# Neural-network predictions for possibly hypothetical materials (not calculations)

* RuCrDy2Ba2O9 [P-3m1]: ML-r2SCAN (remark: 4f levels left out) predicted energy gap 0.59 eV
* Ge2Sc2CeSe6 [C2/m]: ML-r2SCAN+rVV10 hole effective mass 0.81 m_0
* tetragonal LaOCl(001)/tetragonal Cu2ZnGeS4(110) junction: ML-r2SCAN+rVV10 with HSE06 band edges valence band step from Cu2ZnGeS4 to LaOCl -2.04 eV
* amorphous SiO2/HfO2 stack with an oxide layer whose cations are 50% barium and 50% gadolinium: ML-r2SCAN (remark: a learned potential made the glass; this method failed a lab check; the HfO2 is largely crystalline) threshold voltage shift -0.970 V
* MoMnN2(01-12) slab [R3m]: ML-r2SCAN valence band maximum below the vacuum level 3.93 eV
* bilayer MnSe2: ML-r2SCAN+rVV10 (remark: this method failed a lab check) work of separation 0.316 J m⁻²
* SrMnB2O5 [Pbca]: ML-r2SCAN+U, with HSE06's ε∞ ε(0) 8.6
* W4Ta4LuC5 [P-3m1]: ML-r2SCAN predicted energy gap 0.00 eV
* cubic YMg(110)/InSe(0001) [P-6m2], coincidence cell 2: ML-r2SCAN+rVV10 with HSE06 band edges (remark: this method failed a lab check) electron Schottky barrier 0.71 eV
* Mn4TaTi3 [Pmmm]: ML-r2SCAN predicted energy gap 0.00 eV
* WRb3F8 [Cmc21]: ML-r2SCAN+U and HSE06 ε(0) 6.6
* PtCa3S2 [Immm], at 300 K: ML-r2SCAN+rVV10 lattice thermal conductivity without isotope scattering 7.7 W/m-K
* Pa2BaRb2S7 [I4/mmm]: ML-r2SCAN+rVV10 formation energy -1.92 eV per atom
* tetragonal Hf2Si(211)/orthorhombic Si2N2O(110): ML-r2SCAN+rVV10 with HSE06 band edges (remark: this method failed a lab check) electron Schottky barrier 3.51 eV
* AlRbO2 [Fd-3m]: ML-r2SCAN hole effective mass 1.93 m_0
* monolayer MoSe2 on PdBi2: ML-r2SCAN+rVV10 work per unit area to rigidly separate the interface 0.36 J m⁻²